Surrogate-model predictions for real and hypothetical materials (not first-principles results)

Compound  Theory  Remark  Threshold voltage shift ΔVth [V]
amorphous SiO2/HfO2 with an oxide layer of 50% Gd and 50% Ti  ML-r²SCAN  a learned potential made the glass; this method failed a lab check; the HfO2 is largely crystalline  -0.221
a-SiO2/a-HfO2 heterostructure with a ternary oxide interlayer of 50 cation% Ra and 50 cation% B  ML-r²SCAN  a learned potential made the glass; this method failed a lab check; the HfO2 is largely crystalline  -0.932
a-SiO2/a-HfO2 heterostructure with a ternary oxide interlayer of 75 cation% La and 25 cation% Ti  ML-r²SCAN  a learned potential made the glass; this method failed a lab check; the HfO2 is largely crystalline  -0.496
a-SiO2/a-HfO2 heterostructure with a ternary oxide interlayer of 75 cation% Ti and 25 cation% B  ML-r²SCAN  a learned potential made the glass; this method failed a lab check; the HfO2 is largely crystalline  -0.097
a-SiO2/a-HfO2 heterostructure with a ternary oxide interlayer of 50 cation% La and 50 cation% Eu  ML-r²SCAN  a learned potential made the glass; this method failed a lab check; the HfO2 is largely crystalline  -0.540
amorphous SiO2/HfO2 with an oxide layer of 75% Tb and 25% Ca  ML-r²SCAN  a learned potential made the glass; this method failed a lab check; the HfO2 is largely crystalline  -0.559
amorphous SiO2–HfO2 dielectric stack whose Yb–La–O interlayer contains 3.6×10¹⁴ cations per square centimetre (50% Yb and 50% La)  ML-r²SCAN  a learned potential made the glass; this method failed a lab check; the HfO2 is largely crystalline  -0.473
a-SiO2/a-HfO2 heterostructure with a ternary oxide interlayer of 75 cation% Sr and 25 cation% Bi  ML-r²SCAN  a learned potential made the glass; this method failed a lab check; the HfO2 is largely crystalline  -1.141
a-SiO2/a-HfO2 heterostructure with a ternary oxide interlayer of 75 cation% W and 25 cation% Te  ML-r²SCAN  a learned potential made the glass; this method failed a lab check; the HfO2 is largely crystalline  -0.541
amorphous SiO2–HfO2 dielectric stack whose Al–Sn–O interlayer contains 3.6×10¹⁴ cations per square centimetre (50% Al and 50% Sn)  ML-r²SCAN  a learned potential made the glass; this method failed a lab check; the HfO2 is largely crystalline  0.047
a-SiO2/a-HfO2 heterostructure with a ternary oxide interlayer of 75 cation% Al and 25 cation% Rb  ML-r²SCAN  a learned potential made the glass; this method failed a lab check; the HfO2 is largely crystalline  -0.569
amorphous SiO2–HfO2 dielectric stack whose Al–V–O interlayer contains 3.6×10¹⁴ cations per square centimetre (50% Al and 50% V)  ML-r²SCAN  a learned potential made the glass; this method failed a lab check; the HfO2 is largely crystalline  0.029
a-SiO2/a-HfO2 heterostructure with a ternary oxide interlayer of 50 cation% Lu and 50 cation% Y  ML-r²SCAN  a learned potential made the glass; this method failed a lab check; the HfO2 is largely crystalline  -0.312
a-SiO2/a-HfO2 heterostructure with a ternary oxide interlayer of 50 cation% Li and 50 cation% Gd  ML-r²SCAN  a learned potential made the glass; this method failed a lab check; the HfO2 is largely crystalline  -0.698
amorphous SiO2/HfO2 with an oxide layer of 50% Ac and 50% V  ML-r²SCAN  a learned potential made the glass; this method failed a lab check; the HfO2 is largely crystalline  -0.407
amorphous SiO2/HfO2 with an oxide layer of Sr, at 10.9×10¹⁴ cations/cm²  ML-r²SCAN  a learned potential made the glass; this method failed a lab check; the HfO2 is largely crystalline  -1.148